However they are worded, all statements below give machine-learned estimates of the named method's results, not calculations or measurements. Some random noise has been added.

The ML-estimated HSE06 hybrid DFT functional places the binding energy for neutral pair from neutral constituents (> 0 is attractive) for a defect pair of Sn incorporated on the Zr sublattice and a Si monovacancy (Sn(Zr)–V(Si)) in ZrSiO4 (I4_1/amd) at 0.27 eV.
We consider a Bi–Sb defect pair (Bi_Ga–Sb_N) in gallium(III) nitride, for which the ML-estimated HSE06 hybrid DFT binding energy Eb (neutral pair from neutral constituents, isolated defects minus complex) is 0.3 eV.
Next is a Te_O-Mo_i pair in cuprite Cu2O, where ML-estimated HSE06 hybrid DFT puts the complex binding energy (positive means attraction) for neutral defects at 0.2 eV.
The pairing energy (positive means attraction) for neutral pair from neutral constituents for a fluorine interstitial defect next to a chlorine interstitial defect (F_i–Cl_i) in zinc-blende gallium phosphide, according to ML-estimated HSE06 hybrid DFT, is 1.3 eV.
The ML-estimated HSE06 hybrid DFT number for the binding energy (positive if they attract) (between neutral defects) of a Zr–Cl defect pair (Zr_i–Cl_Te) in zinc blende cadmium telluride (F-43m) is 0.9 eV.
Within ML-estimated HSE06 hybrid DFT, the binding energy (neutral pair from neutral constituents, energy released on pairing) for the silver–nickel complex (Agᵢ–Niᵢ) in molybdenite (molybdenum disulfide) (P6₃/mmc, #194) comes to 0.5 eV.
The ML-estimated HSE06 hybrid DFT value of the binding energy (positive if they attract) (between neutral defects) for Cd on Ti's site next to interstitial N in tetragonal SrTiO3 (I4/mcm) is 0.61 eV.
Entry for a fluorine interstitial complexed with a zirconium interstitial (Fᵢ–Zrᵢ) in cubic Sc₂O₃: ML-estimated HSE06 hybrid DFT binding energy (positive if they attract) (between neutral defects) = 6.4 eV.
For a vacancy of La next to P on O's site in rhombohedral LaAlO3 (R-3c), the binding energy of the complex for neutral pair from neutral constituents (> 0 is attractive) expected from ML-estimated HSE06 hybrid DFT is 3.8 eV.
Estimated binding energy Eb for neutral defects (> 0 is attractive) for N on P's site next to interstitial Ag in zinc-blende InP (F-43m) (ML-estimated HSE06 hybrid DFT): 0.4 eV.
Using ML-estimated HSE06 hybrid DFT, we find that the binding energy of the complex (energy cost of separating the pair) for neutral defects for a vacancy of N next to Sb on N's site in beta-Si3N4 (P63/m) is 1.23 eV.
The ML-estimated HSE06 hybrid DFT data give the E_bind (neutral defects, positive means attraction) for a complex of a substitutional Ca impurity at the Be site and the Be vacancy in wurtzite BeO (P63mc, #186) as 1.4 eV.
System: a Ta interstitial neighboring a W-on-Ga substitution in wurtzite gallium nitride (P63mc); functional: ML-estimated HSE06 hybrid DFT; E_bind (energy released on pairing) for neutral pair from neutral constituents: 0.41 eV.
Based on ML-estimated HSE06 hybrid DFT, the binding energy (positive if they attract) (between neutral defects) for interstitial Ag next to interstitial Nb in 2H-WSe2 (P63/mmc) is estimated at 2.5 eV.
ML-estimated HSE06 hybrid DFT | B in an interstitial position complexed with substitutional Sb on the Se site (B_i–Sb_Se) in zinc selenide | binding energy (positive if they attract) (between neutral defects) | about 2.66 eV
